Machine-learning estimates, not calculations

tetragonal MgF$_2$(100)/rhombohedral CaMgC$_2$O$_6$(10$\bar{1}$4) junction by ML-estimated r²SCAN+rVV10 => work per unit area to separate the interface into two free surfaces 0.9 J m-2
rhombohedral MnTiO$_3$(01$\bar{1}$2)/orthorhombic Bi$_2$SiO$_5$(100) junction by ML-estimated r²SCAN+rVV10 => work per unit area to separate the interface into two free surfaces 1.9 J m-2
cubic GeTe(111)/trigonal SrMg$_2$Bi$_2$(0001) junction by ML-estimated r²SCAN+rVV10 => work per unit area to separate the interface into two free surfaces 0.5 J m-2
tetragonal Sr$_2$Nb$_5$O$_9$(001)/cubic ScPt$_3$(100) junction by ML-estimated r²SCAN+rVV10 => work per unit area to separate the interface into two free surfaces 2.6 J m-2
hexagonal Ti$_2$InN(0001)/trigonal Ni$_2$In$_3$(01$\bar{1}$1) junction by ML-estimated r²SCAN+rVV10 => work per unit area to separate the interface into two free surfaces 3.3 J m-2
CsCl-type TiRe(111)/cubic ZnS(111)A junction by ML-estimated r²SCAN+rVV10 (remark: this method failed a lab check: work of separation) => work per unit area to separate the interface into two free surfaces 2.7 J m-2
α-Al(100)/trigonal Ag$_2$F(10$\bar{1}$0) junction by ML-estimated r²SCAN+rVV10 => work per unit area to separate the interface into two free surfaces 2.3 J m-2
wurtz-stannite Cu$_2$MgSiSe$_4$(010)/hexagonal Nd$_2$O$_3$(0001) junction by ML-estimated r²SCAN+rVV10 => work per unit area to separate the interface into two free surfaces 0.7 J m-2
cubic YH$_2$(111)/orthorhombic PdGe(111) junction by ML-estimated r²SCAN+rVV10 => work per unit area to separate the interface into two free surfaces 2 J m-2
cubic SrTiO$_3$(100)/NaCl-type HoN(100) junction by ML-estimated r²SCAN+rVV10 => work per unit area to separate the interface into two free surfaces 1.6 J m-2
Ni(111) on a B-type pentoxide-structured Nb$_2$O$_5$(100) substrate by ML-estimated r²SCAN+rVV10 (remark: this method failed a lab check: a work of adhesion's change between two substrates) => reversible work per unit area to separate the interface into two free surfaces 1.3 J m-2
orthorhombic Zn$_2$SnO$_4$(010) [spinel (110)]/cubic ZnFe$_2$O$_4$(110) junction by ML-estimated r²SCAN+rVV10 => work per unit area to separate the interface into two free surfaces 2.1 J m-2